Please note that all values here are machine-learned estimates of the indicated method's results, not actual calculations or measurements. Some random noise has been added.

If you need the segregation energy (dopant energy at the best interface site minus that inside the semiconductor) for ZrNi2Si2 on Si(001) with the N_i defect at the interface (remark: an idealized interface), surrogate r2SCAN gives about -1.98 eV.
The surrogate r2SCAN result for the bulk-to-interface transfer energy (dopant energy at the best interface site minus that in the semiconductor) of one As atom in place of a host Si atom at the YGe/SiGe(001) interface (remark: an idealized interface) is -1.5 eV.
We report the surrogate r2SCAN dopant segregation energy (best interface site relative to the semiconductor interior, negative if the interface is preferred) for a single Sb atom replacing Si at the buried interface of FeCo2Si-covered Si(110) (remark: an idealized interface) as about -0.7 eV.
If you need the segregation energy (negative when the best interface site is more stable than a site inside the semiconductor) for a single Nb interstitial located at the Si(001)/amorphous Al2Hf2O7 boundary (remark: an idealized interface; a learned potential made the glass), surrogate r2SCAN gives about 0.63 eV.
Within surrogate r2SCAN, the solute segregation energy (energy with the dopant at its preferred interface site less that with it in the semiconductor) for the Na_i defect at an interface site in the Rh2Sb/Si(110) stack (remark: an idealized interface) comes to -1.25 eV.
With the surrogate r2SCAN functional, the segregation energy (dopant energy at the best interface site minus that inside the semiconductor) for a single In atom replacing Ge at the interface that Ge(110) forms with Re (remark: an idealized interface) works out to -0.89 eV.
What does surrogate r2SCAN give for the minimum segregation energy (interface minus semiconductor interior, at the most favourable site) of the S_i defect in the interfacial region of VCoSi/SiGe(110) (remark: an idealized interface)? -2.6 eV.
The segregation energy (energy change on moving the dopant from inside the semiconductor to its most stable interface site) that surrogate r2SCAN assigns to the Ni2B/Si(111) interface with the H_i defect (remark: an idealized interface) is -1.1 eV.
[surrogate r2SCAN] The minimum segregation energy (interface minus semiconductor interior, at the most favourable site) for P substituting for Si at the buried interface of VSi2-covered SiGe(001) (remark: an idealized interface) is about -1.1 eV.
Within the surrogate r2SCAN approximation, the best-site segregation energy (interface minus semiconductor interior) for interstitial B at the interface between Y2In and Si(001) (remark: an idealized interface) takes the value -3.4 eV.
The table lists the surrogate r2SCAN bulk-to-interface segregation energy for Ga on the Ge sublattice at the interface of Lu3Si5 (AlB2 type with ordered vacancies) on Ge(001) (remark: an idealized interface) as -0.8 eV.
The surrogate r2SCAN prediction for the interface segregation energy (lowest-energy interface site minus semiconductor bulk site) of an interface between Y5Si3 (Mn5Si3 type) and Ge(001) containing the Ti_i defect (remark: an idealized interface) is -3.2 eV.
[surrogate r2SCAN] The interfacial segregation energy (energy at the preferred interface site, taking the semiconductor interior as zero) for one Cr atom in an interstitial position where Ta meets SiGe(110) (remark: an idealized interface) is about -3.12 eV.
Surrogate r2SCAN predicts the energy of segregation (dopant at the optimal interface site minus dopant in the semiconductor) for In substituting for Si at the BaGe (relaxed from COD 2311050)/Si(001) interface (remark: an idealized interface) to be -1.30 eV.
